Estimates for ideal, clean interfaces

ML-r2SCAN+rVV10 gives P4/mmm TiAlN2(001) [rock salt (100)] on R-3m Bi(0001) a W$_{sep}$ of 0.99 J/m2.
ML-r2SCAN+rVV10 gives Pmc21 AlInN2(010) [wurtzite (10-10)] on P-1 HfZrO4(101) [baddeleyite (-101)] a W$_{sep}$ of 2.28 J/m2.
ML-r2SCAN+rVV10 predicts that Pnma IrGe(001)/Fm$\bar{3}$m magnesium selenide (100) (remark: this method failed a lab check: work of separation) has a W$_{sep}$ of 0.67 J/m2.
ML-r2SCAN+rVV10 gives P21/c Ca3WO6(10-1) on I4mm Pb2ZrTiO6(100) [perovskite (110)] a W$_{sep}$ of 2.54 J/m2.
ML-r2SCAN+rVV10 predicts that P6/mmm hafnium diboride (10$\bar{1}$1)/Fd$\bar{3}$m HfW$_2$(110) has a W$_{sep}$ of 4.96 J/m2.
ML-r2SCAN+rVV10 gives P6$_3$/mmc ruthenium(0001)/Fm$\bar{3}$m yttrium monoselenide (100) a W$_{sep}$ of 2.24 J/m2.
ML-r2SCAN+rVV10 predicts that niobium(110)/vanadium pentoxide (001) (remark: this method failed a lab check: a work of adhesion's change between two substrates) has a W$_{sep}$ of 3.31 J/m2.
ML-r2SCAN+rVV10 gives Fm$\bar{3}$m scandium antimonide (100)/F$\bar{4}$3m NiMnSb(111) a W$_{sep}$ of 1.83 J/m2.
ML-r2SCAN+rVV10 gives I4/mmm Ca$_4$Bi$_2$O(001)/P4/mmm potassium tetrachloroplatinate (001) a W$_{sep}$ of 0.36 J/m2.
ML-r2SCAN+rVV10 predicts that Fd$\bar{3}$m silicon(100)/Pm$\bar{3}$m cesium chloride (100) has a W$_{sep}$ of 0.59 J/m2.
ML-r2SCAN+rVV10 gives I4/mcm dimolybdenum boride (001)/Fm$\bar{3}$m LaMg$_3$(100) a W$_{sep}$ of 3.18 J/m2.
ML-r2SCAN+rVV10 predicts that Cmcm zirconium disilicide (001)/R$\bar{3}$m Bi$_4$Se$_3$(0001) has a W$_{sep}$ of 0.7 J/m2.